## MgSiAsP (Cc), N(As)
ML-r2SCAN with HSE06 band edges results
remark: further charges may be stable
(0/-1) level relative to the valence band maximum: 1.92 eV

## SiTe2 (Pa-3)
ML-PBE0 results
low-frequency dielectric constant: 20.5

## tetragonal HgCdTe2(100) [zincblende (110)]/tetragonal FeNi(001) stack, lattice match 4
ML-r2SCAN+rVV10 results
remark: this method failed a lab check
separation work: 2.09 J m⁻²

## GeO2 (Pbcn), Cl(O)
ML-HSE results
remark: further charges may be stable
(+1/0) level relative to the valence band maximum: 4.00 eV

## Ge2As2Te5 (R3m)
ML-r²SCAN results
remark: without LO-TO splitting
highest-frequency Γ mode without LO–TO splitting: 201 1/cm

## non-crystalline Hf-Nb-O-N (cation ratio Hf:Nb = 85:15, N/(N+O) = 0.5)
ML-r2SCAN+rVV10 results
remark: a learned potential made the glass
Young modulus: 163 GPa

## Mn3Fe(VO4)4 (Pm)
ML-HSE results
estimated band gap: 2.11 eV

## Dy3Ag3Sb4 (I-43d)
ML-r²SCAN results
effective mass of electrons: 0.30 m₀

## In2S3 (Pbam), In(i)
ML-DD-RSH-CAM results
remark: further charges may be stable
(+1/0) level relative to the valence band maximum: 2.21 eV

## NaTl2Cd(PO4)3 (C2/c)
ML-r2SCAN+rVV10 results
effective hole mass: 3.5 m₀

## Pd5CuZn3 (Fmm2), (001)-oriented surface
ML-r²SCAN results
surface energy γ: 1.54 J m⁻²

## CaSnAsP (Cc)
ML-HSE results
estimated band gap: 1.60 eV